According to ML-r2SCAN, BaO2 (Pnma) has a static dielectric constant κ of 15.0. At the ML-r²SCAN+rVV10 level, the P_B + B_P antisite pair in B13AsP7 (I222) (charge: 0) shows a total energy change on exchanging the positions of two nearby atoms of 2.57 eV. At the ML-r²SCAN+rVV10 level, Ru (0001) deposited on TiB (101) (remark: this method failed a lab check) shows a separation work of 4.84 J m-2. According to ML-r2SCAN, amorphous SiO2/HfO2 with an oxide layer of 75% Li and 25% Sc (remark: a learned potential made the glass; this method failed a lab check; the HfO2 is largely crystalline) has a Vth change of -0.715 V. At the ML-r²SCAN+rVV10 with HSE06 band edges level, CaS (100) grown on DyNiSb (100) (remark: 4f levels left out) shows a valence band offset of CaS with respect to DyNiSb of -2.74 eV. At the ML-r2SCAN level, SiGe (100) with a RuO2 overlayer shows a γ_int of -3.71 J m-2. According to ML-r²SCAN+rVV10, a-Cr-Si-H (28 at.% Si and 27 at.% H, balance Cr, mass density 2.339 g cm⁻³) (remark: a learned potential made the glass) has a Young's modulus of 160 GPa. According to ML-r²SCANh, Cs2Li2P2Se6 (P21/c) has a formation energy per atom of -0.97 eV per atom. According to ML-r2SCAN, V6ZrSi6 (P6/mmm) has an elastic shear modulus of 136 GPa. According to ML-r²SCAN+rVV10, BSeF (R3m) has an effective mass of electrons of 0.39 m_e. According to ML-r2SCAN, O-terminated diamond (100) with a Sc5Pb3 overlayer has a γ_int of -5.83 J m-2. At the ML-r²SCAN+rVV10 level, a Ni2Si (100)/InSe (0001) [P-6m2] stack (remark: this method failed a lab check) shows an ideal work of separation (W_sep) of 1.04 J m-2.